Machine-learning estimates, not calculations

| Formula | Case | Method | Remark | (2-/3-) thermodynamic transition level above the valence band edge [eV] |
|---|---|---|---|---|
| monoclinic HfO2 | Va_{Hf}-Cu_{i} | surrogate HSE06 | shallow levels aren't counted | 3.59 |